Predictions of a model fitted to DFT for materials that may not exist (not simulated directly):

Calculations on non-crystalline Al28.5B5.9Si4.7O60.9 with ML-r2SCAN+rVV10 (remark: a learned potential made the glass) yield a formation energy per atom of -3.1 eV atom⁻¹.
With ML-r2SCAN+rVV10, we obtain for amorphous In38Ni34Ba28 oxide (remark: a learned potential made the glass) a formation energy per atom of -2.0 eV atom⁻¹.
With ML-r2SCAN+rVV10, we obtain for glassy 52ZrO2·48ZnO (remark: a learned potential made the glass) a formation energy per atom of -2.9 eV atom⁻¹.
With ML-r2SCAN+rVV10, we obtain for non-crystalline La23.7Hf20.2O16.3N39.8 (remark: a learned potential made the glass) a formation energy per atom of -2.2 eV atom⁻¹.
With ML-r2SCAN+rVV10, we obtain for non-crystalline Al26.1Hf7.9Ba5.5O60.5 (remark: a learned potential made the glass) a formation energy per atom of -3.4 eV atom⁻¹.
Calculations on non-crystalline Si28.1Y9.2Sr2.8O34.1N25.8 with ML-r2SCAN+rVV10 (remark: a learned potential made the glass) yield a formation energy per atom of -2.4 eV atom⁻¹.
Calculations on amorphous Sc67P33 with ML-r²SCAN (remark: a learned potential made the glass) yield a formation energy per atom of -1.0 eV atom⁻¹.
With ML-r2SCAN+rVV10, we obtain for non-crystalline Al20.6Si8.8Ge7.4O63.2 (remark: a learned potential made the glass) a formation energy per atom of -2.8 eV atom⁻¹.
With ML-r²SCAN, we obtain for amorphous cobalt-iron-boron (49 at.% Co, 39 at.% Fe and 12 at.% B) (remark: a learned potential made the glass) a formation energy per atom of 0.0 eV atom⁻¹.
With ML-r²SCAN, we obtain for amorphous iron-barium-boron (70 at.% Fe, 11 at.% Ba and 19 at.% B) (remark: a learned potential made the glass) a formation energy per atom of 0.1 eV atom⁻¹.
With ML-r2SCAN+rVV10, we obtain for non-crystalline germanium-silicon-tellurium (29 at.% Ge, 26 at.% Si and 45 at.% Te) (remark: a learned potential made the glass) a formation energy per atom of 0.1 eV atom⁻¹.
Calculations on non-crystalline Si28.6Mg5.7B3.8O48.2N13.6 with ML-r2SCAN+rVV10 (remark: a learned potential made the glass) yield a formation energy per atom of -2.4 eV atom⁻¹.
With ML-r2SCAN+rVV10, we obtain for non-crystalline GeTe3 (remark: a learned potential made the glass) a formation energy per atom of 0.1 eV atom⁻¹.
Calculations on non-crystalline Si18.2Y13.9Zr3.6O64.3 with ML-r2SCAN+rVV10 (remark: a learned potential made the glass) yield a formation energy per atom of -3.4 eV atom⁻¹.
Calculations on non-crystalline Sn25.7Te5.7Si2O66.7 with ML-r2SCAN+rVV10 (remark: a learned potential made the glass) yield a formation energy per atom of -1.7 eV atom⁻¹.
Calculations on non-crystalline Si23.9Y16O36.7N23.4 with ML-r2SCAN+rVV10 (remark: a learned potential made the glass) yield a formation energy per atom of -2.6 eV atom⁻¹.